ML-r²SCAN+rVV10 predicts that melt-quenched amorphous Ge0.19As0.61Te0.14S0.06 (remark: a learned potential made the glass) has an elastic modulus of 31 GPa. ML-r²SCAN predicts that amorphous B43Mo18Te31Si8 (remark: a learned potential made the glass; the modulus is about 15% above a fully relaxed glass's) has an elastic modulus of 66 GPa. ML-r²SCAN+rVV10 predicts that melt-quenched amorphous Ga0.25Ge0.05As0.56S0.14 (remark: a learned potential made the glass) has an elastic modulus of 50 GPa. ML-r²SCAN+rVV10 predicts that melt-quenched amorphous Ge0.76Te0.11Se0.13 (remark: a learned potential made the glass) has an elastic modulus of 55 GPa. ML-r²SCAN+rVV10 predicts that amorphous B76Te24 oxynitride with 38% N (remark: a learned potential made the glass) has an elastic modulus of 59 GPa. ML-r²SCAN+rVV10 gives amorphous Ta61Ge16Ti13Ba10 oxide (remark: a learned potential made the glass) an elastic modulus of 82 GPa. ML-r²SCAN+rVV10 gives amorphous Zr45Si35N20 oxide (remark: a learned potential made the glass) an elastic modulus of 89 GPa. ML-r²SCAN+rVV10 predicts that melt-quenched amorphous Si0.44In0.35Ga0.21O1.72 (remark: a learned potential made the glass) has an elastic modulus of 85 GPa.